Estimates, from a fitted model

Slide 4: Lu1.617Hf0.033Li21B6 at a glance
ML-estimated lattice thermal conductivity κ_L: 2.31 W/(m K)